Neural-network predictions for materials that may not exist

When the (102) face of orthorhombic ThMoB2 [Pnma, orthorhombic] is calculated with ML-r²SCAN, the surface energy is 2.08 J m-2.
We ran ML-r2SCAN+rVV10 and HSE06 on cubic P14H24Cl12MnN8Nb6 [Fm-3m, cubic] and found that its ε_inf is 4.19.